Learned estimates of DFT results for real and hypothetical materials (not calculations)

We ran ML-r²SCAN+rVV10 on amorphous Sb30Ge32Se38 (remark: a learned potential made the glass) and found that its gravimetric density is 5.24 g cm⁻³.

We ran ML-r²SCAN+rVV10 on amorphous Hf55Ta26Ti19 oxide (remark: a learned potential made the glass) and found that its gravimetric density is 8.08 g cm⁻³.

When amorphous Al73Ga15Ti12 oxide is calculated with ML-r²SCAN+rVV10 (remark: a learned potential made the glass), the gravimetric density is 3.57 g cm⁻³.

When B0.76Y0.19Al0.05O1.5 glass is calculated with ML-r²SCAN+rVV10 (remark: a learned potential made the glass), the gravimetric density is 2.90 g cm⁻³.

We ran ML-r²SCAN+rVV10 on amorphous Ge58As20Zr22 (remark: a learned potential made the glass) and found that its gravimetric density is 5.92 g cm⁻³.

We ran ML-r²SCAN+rVV10 on amorphous Zr oxynitride with 20% N (remark: a learned potential made the glass) and found that its gravimetric density is 5.56 g cm⁻³.

When Si0.73Zn0.14B0.13O1.79 glass is calculated with ML-r²SCAN+rVV10 (remark: a learned potential made the glass), the gravimetric density is 2.45 g cm⁻³.

When amorphous Sc37Zr31Al16Hf16 oxide is calculated with ML-r²SCAN+rVV10 (remark: a learned potential made the glass), the gravimetric density is 5.35 g cm⁻³.

When Ge0.59Hf0.41O2 glass is calculated with ML-r²SCAN+rVV10 (remark: a learned potential made the glass), the gravimetric density is 6.08 g cm⁻³.

We ran ML-r²SCAN+rVV10 on hafnium gallium oxynitride glass (Ga/(Hf+Ga) = 0.16, N/(N+O) = 0.18) (remark: a learned potential made the glass) and found that its gravimetric density is 9.16 g cm⁻³.

We ran ML-r²SCAN+rVV10 on Zr0.61In0.24Sn0.15O1.88 glass (remark: a learned potential made the glass) and found that its gravimetric density is 5.94 g cm⁻³.

We ran ML-r2SCAN on non-crystalline Ni0.56Ta0.12B0.32 (remark: a learned potential made the glass) and found that its gravimetric density is 9.79 g cm⁻³.

We ran ML-r²SCAN+rVV10 on As0.16Se0.84 glass (remark: a learned potential made the glass) and found that its gravimetric density is 4.27 g cm⁻³.

We ran ML-r2SCAN on amorphous Fe55B23Al22 (remark: a learned potential made the glass) and found that its gravimetric density is 6.00 g cm⁻³.

We ran ML-r²SCAN+rVV10 on tantalum germanium oxynitride glass (Ge/(Ta+Ge) = 0.03, N/(N+O) = 0.5) (remark: a learned potential made the glass) and found that its gravimetric density is 8.84 g cm⁻³.

We ran ML-r²SCAN+rVV10 on Ta0.3Si0.28Sb0.42 glass (remark: a learned potential made the glass) and found that its gravimetric density is 8.50 g cm⁻³.